Please note that all values here are machine-learned estimates of the indicated method's results, not actual calculations or measurements. Some random noise has been added.

Density functional theory with ML-estimated HSE06 puts the defect-pair binding energy for Sn occupying one Si site and a single Bi atom replacing N side by side in Si3N4 (P63/m) (remark: all defects neutral) at about 1.8 eV.
If ML-estimated HSE06 is used for interstitial Na in the first coordination shell of one F atom in an interstitial position in 3C-SiC, the resulting complex binding energy (sum of the two neutral formation energies minus that of the neutral pair) is 2.4 eV.
This section concerns a single Ta interstitial and a single Te atom replacing O side by side in hexagonal La2O3, whose pair binding energy (energy of the isolated neutral defects minus that of the neutral pair) in ML-estimated HSE06 is 0.4 eV.
In the case of H substituting for Se as a nearest neighbour of a single Re atom replacing W in WSe2 (P63/mmc), the pair binding energy (neutral charge states, negative if unbound) from ML-estimated HSE06 is 1.01 eV.
The short answer is that the ML-estimated HSE06 binding energy (cost of moving the two defects far apart, all species neutral) for the first-neighbour pair formed by an extra Li atom between lattice sites and Li at an interstitial site in CdTe (F-43m) is 0.71 eV.
Our ML-estimated HSE06 estimate of the pair binding energy (neutral charge states, negative if unbound) for CeO2 (Fm-3m) with Mo at a site normally held by Ce sitting right next to C at a site normally held by Ce is 0.4 eV.
Evaluating the pair binding strength (energy by which the neutral pair lies below its separate neutral constituents) for a pair of adjacent defects in polar orthorhombic HfO2 comprising Mg at a site normally held by Hf and N on the O sublattice with ML-estimated HSE06 gives about 0.6 eV.
Density functional theory with ML-estimated HSE06 puts the binding energy (energy released when two neutral defects form a neutral pair) for S occupying one O site next to a single Ta interstitial in rutile TiO2 at 0.0 eV.
Checked the ML-estimated HSE06 binding energy (neutral pair relative to its separate neutral parts, positive if bound) for Cl occupying one P site and one Co atom in place of a host Ga atom on neighbouring sites in zinc-blende GaP and got 0.6 eV.
The entry for the first-neighbour pair formed by a single F interstitial and the Co_i defect in MgO (Fm-3m) records the ML-estimated HSE06 pair binding energy (energy of the isolated neutral defects minus that of the neutral pair) as 5.55 eV.
For the B_i defect paired with one Bi atom in place of a host Zn atom at nearest-neighbour distance in ZnO (P63mc), ML-estimated HSE06 gives the pair binding energy (energy of the isolated neutral defects minus that of the neutral pair) as 0.7 eV.
At the ML-estimated HSE06 level, the pair binding energy (neutral charge states, negative if unbound) for a pair of adjacent defects in InGaAs2 comprising one vanadium atom in place of a host Ga atom and Ru at an interstitial site is about 1.8 eV.
Note on substitutional S on the O site directly beside Cd at a site normally held by Ge in GeO2 (P3121): pair binding energy (energy of the isolated neutral defects minus that of the neutral pair) with ML-estimated HSE06 is 2.6 eV.
Next is bixbyite In2O3 with the Ag_In substitutional defect sitting right next to Ga substituting for In, where ML-estimated HSE06 puts the pair dissociation energy (energy needed to split the neutral pair into isolated neutral defects) at -0.28 eV.
